Surrogate-model predictions

1. C2/m CoGe(100) on P2/c ScNbO4(110): surrogate r²SCAN+rVV10 (remark: this method failed a lab check: work of separation) work of separation 1.09 J m⁻²
2. Pm-3m CsPbCl3(100) on R-3m CuAlO2(01-12): surrogate r²SCAN+rVV10 work of separation 0.62 J m⁻²
3. C2/m CuAl(11-2) on Fm-3m ZrO2(110): surrogate r²SCAN+rVV10 (remark: this method failed a lab check: work of separation) work of separation 1.51 J m⁻²
4. R-3m RbNdO2(0001) deposited on P63mc CdSe(10-10): surrogate r²SCAN+rVV10 work of separation 0.32 J m⁻²
5. Fm-3m HfN(100) deposited on Pnma MgB4(101): surrogate r²SCAN+rVV10 (remark: this method failed a lab check: work of separation) work of separation 2.23 J m⁻²
6. Pd(111) on HfC(001) (rock salt structure): surrogate r²SCAN+rVV10 (remark: this method has passed no lab check, and failed one on pairs that react) work of separation 3.19 J m⁻²
7. Sr(001) in contact with Ni2B(112): surrogate r²SCAN+rVV10 (remark: this method has passed no lab check, and failed one on pairs that react) work of separation 2.36 J m⁻²
8. Au(001) in contact with LaOCl(001): surrogate r²SCAN+rVV10 (remark: this method failed a lab check: a work of adhesion's change between two substrates) work of separation 0.47 J m⁻²
9. P63/mmc Tb(10-11) on Fm-3m NbN(100): surrogate r²SCAN+rVV10 work of separation 2.72 J m⁻²
10. Fm-3m Pb(100) deposited on C2/m Ta2Te3(20-1): surrogate r²SCAN+rVV10 work of separation 0.5 J m⁻²
11. P63/mmc Hf(10-10) deposited on Fm-3m CaF2(111): surrogate r²SCAN+rVV10 (remark: this method failed a lab check: work of separation) work of separation 1.04 J m⁻²
12. I41/amd Sn(101) deposited on Cmcm FeAl6(100): surrogate r²SCAN+rVV10 work of separation 1.39 J m⁻²
13. P63/mmc Tc(10-10) deposited on R-3m Sb2Te3(0001): surrogate r²SCAN+rVV10 (remark: this method failed a lab check: work of separation) work of separation 1.78 J m⁻²
14. Pnma SrNbO3(010) deposited on Fd-3m LaRh2(110): surrogate r²SCAN+rVV10 work of separation 2.4 J m⁻²
15. Fd-3m NdMg2(100) on Pm-3m Ba3SnO(100): surrogate r²SCAN+rVV10 work of separation 1.32 J m⁻²
16. P63/mmc Ti(0001) deposited on Pca21 ZrO2(100): surrogate r²SCAN+rVV10 (remark: this method failed a lab check: work of separation) work of separation 3.19 J m⁻²
17. Fd-3m YRh2(100) deposited on Fm-3m CeO2(110): surrogate r²SCAN+rVV10 (remark: this method failed a lab check: work of separation) work of separation 2.36 J m⁻²
18. Pm-3n Mo3Ga(110) deposited on P63/mmc Zr(0001): surrogate r²SCAN+rVV10 work of separation 4.39 J m⁻²
19. W(110) in contact with Ni2B(101): surrogate r²SCAN+rVV10 (remark: this method has passed no lab check, and failed one on pairs that react) work of separation 5.09 J m⁻²
20. Fm-3m TbTe(100) deposited on Pm-3m Sr3BiN(110): surrogate r²SCAN+rVV10 (remark: this method failed a lab check: work of separation) work of separation 0.57 J m⁻²
21. Y(0001) in contact with YB-terminated YB2(11−21): surrogate r²SCAN+rVV10 (remark: this method has passed no lab check, and failed one on pairs that react) work of separation 2.79 J m⁻²
22. P42/mmc PtS(101) deposited on P-421m BaS3(100): surrogate r²SCAN+rVV10 work of separation 1.49 J m⁻²
23. I4/mmm TiAl3(001) on P-1 Nb2Se9(001): surrogate r²SCAN+rVV10 (remark: this method failed a lab check: work of separation) work of separation 2.07 J m⁻²
24. Cmcm NbB(010) deposited on Im-3m Ta(111): surrogate r²SCAN+rVV10 work of separation 5 J m⁻²
25. P-3m1 Sm2O2Se(01-11) deposited on P-4m2 AlInP2(100) [zincblende (110)]: surrogate r²SCAN+rVV10 work of separation 0.89 J m⁻²
26. Fm-3m DyH2(111) on R-3m LaCuO2(11-20): surrogate r²SCAN+rVV10 (remark: this method failed a lab check: work of separation) work of separation 1.02 J m⁻²
27. Ta(110) in contact with TiC(110): surrogate r²SCAN+rVV10 (remark: this method has passed no lab check, and failed one on pairs that react) work of separation 5.25 J m⁻²
28. Fd-3m LaRh2(110) on Pnma MoO3(100): surrogate r²SCAN+rVV10 (remark: this method failed a lab check: work of separation) work of separation 2.77 J m⁻²
29. R-3m RbTbSe2(0001) deposited on P3121 BiPO4(10-10): surrogate r²SCAN+rVV10 work of separation 0.4 J m⁻²
30. Fm-3m SrSe(100) deposited on I41/amd GdVO4(110): surrogate r²SCAN+rVV10 work of separation 0.59 J m⁻²
31. P42/mnm MoO2(001) on Fm-3m ErSb(100): surrogate r²SCAN+rVV10 work of separation 1.51 J m⁻²
32. P6/mmm HfB2(0001) deposited on P4/nmm LaOF(101): surrogate r²SCAN+rVV10 (remark: this method failed a lab check: work of separation) work of separation 1.72 J m⁻²